Values estimated by a neural network for possibly hypothetical materials

Calculations on amorphous Ga40Te60 with an ML model of a learned potential yield a density of 5.1 g cm⁻³. With ML-DFT (r2SCAN), we obtain for K2NbOF5 (I4mm) a hole effective mass of 9 m₀. Calculations on Ca3EuO2F10 (P2_1) with ML-r2SCAN+U yield an E_f of -3.3 eV per atom. With ML-r2SCAN+rVV10, we obtain for monolayer h-BN on Cu3Au(111) an unrelaxed work of adhesion of 0.4 J m⁻². With ML-DFT (r2SCAN), we obtain for La5YTi4Co7Pt2 (C2/c) a ħω_p of 1.9 eV. Calculations on the (131) surface of Nb14WGe (Cmmm) with ML-DFT (r2SCAN) yield a work function Φ of 4.5 eV. Calculations on the (110) surface of TaFe4Co (F-43m) with ML-DFT (r2SCAN) yield a work function Φ of 4.2 eV. Calculations on the (100) surface of Ca2ZrZnSn (Pm) with ML-DFT (LDA) yield an E_surf of 0.7 J m⁻². With ML-r2SCAN, quasi-harmonic to first order, we obtain for TiVFe4 (F-43m) a r2SCAN-calculated average linear thermal expansivity at T = 300 K of 9 ppm/°C. With ML-r2SCAN+rVV10, we obtain for melt-quenched amorphous As3Se65S32 (at.%) (remark: a learned potential made the glass) a density of 3.5 g cm⁻³. With ML-DFT (r2SCAN), we obtain for the (010) surface of Mg8Zn2Ga3 (Cmmm) an E_surf of 0.7 J m⁻². With ML-HSE06+SOC, we obtain for the InxGa1−xAs (x = 0.3125)/InxGa1−xAs (x = 0.25) interface on InP(001) (remark: this method failed a lab check) a CBO (second layer − the first layer) of 0.0 eV. With ML-hybrid DFT (HSE06), we obtain for interstitial H in YHf2O5Cl (P21/c) (remark: further charges may be stable) a (+1/0) CTL above the VBM of 4.1 eV. With ML-hybrid DFT (HSE06), we obtain for CdTi3O7 (R-3) an estimated band gap of 4.4 eV. With ML-DFT (r2SCAN), we obtain for Ba2Co2O5 (Imma) an E_f of -2.0 eV per atom. With ML-DFT (r2SCAN), we obtain for the (0001) surface of CaLa3Al8 (R3m) a work function Φ of 2.7 eV. Calculations on Ge0.90625Sn0.09375/Si0.78125Ge0.21875 on Si(001) with ML-HSE06+SOC (remark: this method failed a lab check) yield a VBO (first layer − the second layer) of 1.0 eV. With ML-hybrid DFT (HSE06), we obtain for substitutional tin on the bismuth site (Sn_{Bi}) in Ba4Bi2O (I4mm) (remark: further charges may be stable) a (+1/0) CTL above the VBM of 0.0 eV. With ML-BEEF-vdW, on RPBE's structures, we obtain for the (100) surface of W2Fe21B6 (Fm-3m) a Cl adsorption energy (BEEF-vdW) of -1.8 eV. With ML-DFT (r2SCAN), we obtain for ordered Cs3Ta1.5Nb1.5O12B2 (Pm) a G of 48 GPa. Calculations on AgZn deposited on InP(001) with ML-DFT (r2SCAN) yield an interface energy of 0.6 J m⁻². Calculations on the (010) surface of MgTi2CrFe2NiB7 (Cmmm) with ML-RPBE yield a RPBE adsorption energy of O of -0.8 eV. Calculations on monoclinic Y2GeO5(10-1) on top of cuprite Cu2O(111) with ML-r2SCAN+rVV10 with HSE06 band edges yield a VBO (film − the substrate) of -2.9 eV. With ML-r2SCAN+rVV10 with HSE06 band edges, we obtain for the cubic TaN(100)/trigonal MgBr2(0001) interface (remark: this method failed a lab check) an E_c − E_F at the interface of 0.3 eV.